Estimates for ideal, clean interfaces

Al(100) [Fm-3m]/CuAu3(110) [Pm-3m] stack / ML-r2SCAN+rVV10 / work of separation: 2.91 J m-2
Zr5Al3C(10-10) [P63/mcm]/YPd3(100) [Pm-3m] stack / ML-r2SCAN+rVV10 / work of separation: 4.29 J m-2
CoSi2(110) [Fm-3m]/Rh2O3(100) [Pbcn] stack / ML-r2SCAN+rVV10 (remark: this method failed a lab check: work of separation) / work of separation: 3.18 J m-2
TaP(001) [I41md]/TiAl3(112) [I4/mmm] stack / ML-r2SCAN+rVV10 / work of separation: 4.49 J m-2